Estimated by a model fitted to DFT

Compound	Theory	Remark	Separation work [J m⁻²]
Im-3m W(110) on P4/mmm MnIr(110)	ML-r2SCAN+rVV10	-	5.2
hexagonal Pt2Si3 (0001)/cubic rubidium fluoride (100)	ML-r2SCAN+rVV10	this method failed a lab check: work of separation	0.61
P63/mmc Cd(0001) on Fd-3m YRh2(111)	ML-r2SCAN+rVV10	-	2.19
monoclinic arsenic telluride (100)/L-Mg2NF (100)	ML-r2SCAN+rVV10	-	0.42